Values estimated by a neural network for materials that may not exist (not first-principles results):

SPdSb (space group P6$_3$mc); ML-r2SCAN meta-GGA; modulus of rigidity 23 GPa